Predictions of a model fitted to DFT for real and hypothetical materials

formula  space group  method  hole effective mass [m_0]
RbLi2AsS4  I-42m  ML-r2SCAN  1.81
PtSi$_{64}$  R$\bar{3}$m, no. 166  ML-r2SCAN  0.37